Formula & Space group & System & Functional & Formation energy of a pair of neighbouring anti-site defects [eV] \\
\hline
NaLi₁₅O₈ & R3m & Li_Na + Na_Li antisite pair, charge: 0 & ML-r²SCAN & 0.2 \\
Be5H2Se4 & I-4 & Be and Se on each other's sites, charge: 0 & ML-r2SCAN+rVV10 & 7.7 \\
Ca₃Al₂Si₂ & Immm & Al_Si + Si_Al antisite pair, charge: 0 & ML-r²SCAN & 0.6 \\
SrMn₂O₄ & I4₁/amd & Sr_Mn + Mn_Sr antisite pair, charge: 0 & ML-r2SCAN+U & 3.0 \\
SrCaCoN₂ & C2/m & N_Ca + Ca_N antisite pair, charge: 0 & ML-r²SCAN & 5.7 \\
ScGeVO₆ & P4₂nm & Sc/V site exchange, charge: 0 & ML-r²SCAN & 0.4 \\
InGaO₃ & C2/c & Ga_In + In_Ga antisite pair, charge: 0 & ML-r²SCAN & 0.8 \\
TaNbAl₂ & P4/mmm & Ta_Al + Al_Ta antisite pair, charge: 0 & ML-r²SCAN & 1.1 \\
V₃Sn & Pm3̄n & Sn/V site exchange, charge: 0 & ML-r²SCAN & 1.7 \\
Al₂Zn₃ & Pnma & Zn_Al + Al_Zn antisite pair, charge: 0 & ML-r²SCAN & 0.1 \\
Sc2TiZn3C & Pc & Zn and Ti on each other's sites, charge: 0 & ML-r²SCAN & 2.1 \\
Y2TeS2 & Immm & S and Te on each other's sites, charge: 0 & ML-r²SCAN & 0.4 \\
Sc₂TeSe₂ & R3̄m & Sc_Te + Te_Sc antisite pair, charge: 0 & ML-r2SCAN+rVV10 & 6.6 \\
V₂CSe & P6₃/mmc & Se/V site exchange, charge: 0 & ML-r²SCAN & 6.8 \\
AgBi₆Se₉ & C2/m & Ag_Bi + Bi_Ag antisite pair, charge: 0 & ML-r2SCAN+rVV10 & 0.0 \\
Ti2TaC & P6422 & Ta and C on each other's sites, charge: 0 & ML-r²SCAN & 5.4 \\
Al39Si13Os16 & P2/m & Os and Al on each other's sites, charge: 0 & ML-r²SCAN & 2.3 \\
RbTlSnTeS₂ & Pnma & Rb_Te + Te_Rb antisite pair, charge: 0 & ML-r²SCAN & 1.9 \\
Hf₄Mn₂N & Fd3̄m & Mn_Hf + Hf_Mn antisite pair, charge: 0 & ML-r²SCAN & 1.4 \\
SrV2Al9 & P6/mmm & Al and V on each other's sites, charge: 0 & ML-r²SCAN & 1.9 \\
SnAs & C2/m & Sn_As + As_Sn antisite pair, charge: 0 & ML-r2SCAN+rVV10 & 1.1 \\
KRbSSe2V & C2/m & paired Rb-on-K and K-on-Rb antisites, charge: 0 & ML-r2SCAN+rVV10 & 0.3 \\
BaSiSn₈Ir₂₂ & P4/nmm & Sn_Ir + Ir_Sn antisite pair, charge: 0 & ML-r²SCAN & 1.7 \\
CuOsF₆ & P1̄ & Cu_Os + Os_Cu antisite pair, charge: 0 & ML-r²SCAN & 1.8 \\
Ho₃Pt₂In₉ & Immm & In_Pt + Pt_In antisite pair, charge: 0 & ML-r²SCAN & 0.7 \\
GeIr3 & Pm-3m & Ge and Ir on each other's sites, charge: 0 & ML-r²SCAN & 1.7 \\
PbGe₂Te₃ & P3m1 & Pb_Te + Te_Pb antisite pair, charge: 0 & ML-r2SCAN+rVV10 & 1.6 \\
La₆P₂Se₃S & C2/m & S_Se + Se_S antisite pair, charge: 0 & ML-r2SCAN+rVV10 & 0.1 \\
Y₃PO₆ & R3̄ & P_Y + Y_P antisite pair, charge: 0 & ML-r2SCAN+U & 4.1 \\
Au₃Si & Pnma & Au_Si + Si_Au antisite pair, charge: 0 & ML-r²SCAN & 0.9 \\
Sb₄As₁₆Se₂₃S₇ & P1̄ & S_Se + Se_S antisite pair, charge: 0 & ML-r2SCAN+rVV10 & -0.1 \\
Y₃Ni₂Al₆ & P6₃mc & Ni_Al + Al_Ni antisite pair, charge: 0 & ML-r²SCAN & 1.2 \\